Machine-learning estimates, not calculations

## P63/mmc PdTe(10-11) on P-6m2 MoP(10-11)
ML-estimated r2SCAN+rVV10 results
work of separation: 2.2 J/m²

## I4/mcm Hf₂Ge(211)/P6̄m2 TaN(101̄1) interface
ML-estimated r2SCAN+rVV10 results
work of separation: 3.7 J/m²

## film of Pd(001) on Ca-terminated orthorhombic perovskite-structured CaSnO₃(010)
ML-estimated r2SCAN+rVV10 results
remark: this method failed a lab check: a work of adhesion's change between two substrates
work of separation: 1.2 J/m²

## Pcca BiGaO3(100) on Pnma Sr2Si(100)
ML-estimated r2SCAN+rVV10 results
work of separation: 1.6 J/m²

## Pm-3m TiTc(111) on I4/mmm HfH2(101)
ML-estimated r2SCAN+rVV10 results
work of separation: 3.3 J/m²

## I4/mmm Ba2HfS4(001) on Fm-3m LuN(100)
ML-estimated r2SCAN+rVV10 results
work of separation: 0.6 J/m²

## C2/m TaSb2(10-1) on P2/c MgWO4(110)
ML-estimated r2SCAN+rVV10 results
remark: this method failed a lab check: work of separation
work of separation: 0.5 J/m²

## P6₃/mmc Nd(0001)/Fd3̄m LaRh₂(100) interface
ML-estimated r2SCAN+rVV10 results
work of separation: 2.9 J/m²

## P6₃/mmc Nb₂GaC(0001)/P4₂/mnm GeO₂(100) interface
ML-estimated r2SCAN+rVV10 results
remark: this method failed a lab check: work of separation
work of separation: 4.1 J/m²

## film of Tl(0001) on C49-structured ZrSi₂(001)
ML-estimated r2SCAN+rVV10 results
remark: this method has passed no lab check, and failed one on pairs that react
work of separation: 1.2 J/m²

## Pnnm PtGe₂(110)/Cmcm Sr₃Sn₂O₇(100) interface
ML-estimated r2SCAN+rVV10 results
remark: this method failed a lab check: work of separation
work of separation: 1 J/m²

## Im3̄m W(110)/R3̄m SrCN₂(112̄0) interface
ML-estimated r2SCAN+rVV10 results
remark: this method failed a lab check: work of separation
work of separation: 1 J/m²

## P6₃/mmc C(0001)/P4₂/mnm IrO₂(101) interface
ML-estimated r2SCAN+rVV10 results
work of separation: 0.4 J/m²

## Fddd TiSi2(111) on Pm-3m TmAu(100)
ML-estimated r2SCAN+rVV10 results
work of separation: 2.9 J/m²

## Pnma Ni₃B(010)/P6₃mc CdSe(101̄0) interface
ML-estimated r2SCAN+rVV10 results
remark: this method failed a lab check: work of separation
work of separation: 2 J/m²

## film of TiAl(101) on spinel-structured MgAl₂O₄(001)
ML-estimated r2SCAN+rVV10 results
remark: this method failed a lab check: a work of adhesion's change between two substrates
work of separation: 0.8 J/m²

## Fm3̄m VN(100)/I4/mmm SnF₄(001) interface
ML-estimated r2SCAN+rVV10 results
remark: this method failed a lab check: work of separation
work of separation: 0.9 J/m²

## P3₁21 IrGe₄(101̄1)/Pnma BiCuS₂(001) interface
ML-estimated r2SCAN+rVV10 results
remark: this method failed a lab check: work of separation
work of separation: 0.6 J/m²

## film of Ru(0001) on antifluorite-structured Na₂O(111)
ML-estimated r2SCAN+rVV10 results
remark: this method failed a lab check: a work of adhesion's change between two substrates
work of separation: 0.8 J/m²

## P6₃/mmc Dy(0001)/Pnma GdAlO₃(110) interface
ML-estimated r2SCAN+rVV10 results
remark: this method failed a lab check: work of separation
work of separation: 2 J/m²

## Fm-3m Rh(100) on F-43m InP(100)
ML-estimated r2SCAN+rVV10 results
remark: this method failed a lab check: work of separation
work of separation: 3.7 J/m²

## C2/m Ni3Sn4(001) on P63/mmc Li3P(0001)
ML-estimated r2SCAN+rVV10 results
remark: this method failed a lab check: work of separation
work of separation: 0.9 J/m²

## P6₃/mmc Co(0001)/P6₃/mmc Sr(101̄1) interface
ML-estimated r2SCAN+rVV10 results
work of separation: 2.2 J/m²

## Pnma Nb₂C(100)/Cmcm CaAg(001) interface
ML-estimated r2SCAN+rVV10 results
work of separation: 2.2 J/m²